Properties predicted by machine learning for real and hypothetical materials (not first-principles results):

According to ML-r²SCAN+U, rhombohedral Ba7Ca2Mn3V2O20 (R-3m) has a modulus of rigidity of 47.6 GPa.

At the ML-DFT (r2SCAN) level, the (0001) surface of SrPuN2 (R-3m) shows a surface energy σ of 1.24 J m-2.

According to ML-DFT (r2SCAN), an amorphous SiO2/HfO2 gate stack with 3.6×10¹⁴ cations/cm² in its 50% Ce–50% Y oxide dipole layer (remark: a learned potential made the glass; this method failed a lab check; the HfO2 is largely crystalline) has a Vth change of -0.450 V.

According to ML-r²SCAN+rVV10 with HSE06 band edges, half-Heusler VFeSb(110)/cubic copper niobium selenide (110) has a valence band offset (VFeSb relative to Cu3NbSe4) of 0.66 eV.

At the ML-r²SCAN+rVV10 level, orthorhombic C10H10Br4O6 (Fdd2) shows an E_f of -0.36 eV per atom.

According to ML-r²SCAN+rVV10 with HSE06 band edges, F-43m SiC(110) on Fm-3m SrO(100), fit 2 has a valence band offset (SiC relative to SrO) of 0.85 eV.

According to ML-r²SCAN on a learned potential's paths, Fr vacancy migration in orthorhombic Fr2Li2Cd2SiO6 (Pmn2_1) (ion charge: 3, path: the easiest) has an activation barrier for hopping of 0.60 eV.

At the ML-r²SCAN+rVV10 with HSE06 band edges level, the Sn_Se defect in monoclinic Sb4(P2Se6)3 (P2_1/c) (under the most favorable growth conditions for the defect) (remark: further charges may be stable) shows a defect formation energy E^f for a mid-gap Fermi level of 1.69 eV.

According to an ML model of a dielectric-dependent hybrid+SOC, the strontium stannate/strontium zirconate heterojunction, pseudomorphic on SrTiO3(001) (remark: this method failed a lab check) has a valence band offset (SrSnO3 relative to SrZrO3) of -0.27 eV.

At the ML-DFT (r2SCAN) level, the (112) facet of tetragonal Mn3Nb2Zn6Ga3Mo8 (I4/mmm) shows a surface energy σ of 2.13 J m-2.

According to ML-r²SCAN with HSE06 band edges, the O_F defect in rhombohedral K6AgF12 (R-3) (remark: further charges may be stable) has a (+/0) donor level above the valence band of 1.04 eV.

At the ML-DFT (r2SCAN) level, Cs13Sr8Br21Cl8 (I4/mmm) shows a bulk modulus of 16.9 GPa.